Tl2MgNpSe4 (P2/m) by ML-r2SCAN+rVV10 => mean electron effective mass 4.3 electron masses
NaMgAlAs2 (P2/m) by ML-DFT-r2SCAN => mean electron effective mass 0.33 electron masses
AgAsSe3 (P-1) by ML-r2SCAN+rVV10 => mean electron effective mass 0.67 electron masses
AlCr3Ni3Mo2O15 (P-1) by ML-r2SCAN+U => mean electron effective mass 6.4 electron masses
Rb3Ca2H7 (I4/mmm) by ML-DFT-r2SCAN => mean electron effective mass 0.79 electron masses
Y2ZnTe4 (Pnma) by ML-r2SCAN+rVV10 => mean electron effective mass 0.52 electron masses
cerium orthotantalate (I41/a) by ML-r2SCAN+U => mean electron effective mass 11.5 electron masses
K2BiPuS4 (P2/m) by ML-r2SCAN+rVV10 => mean electron effective mass 11.9 electron masses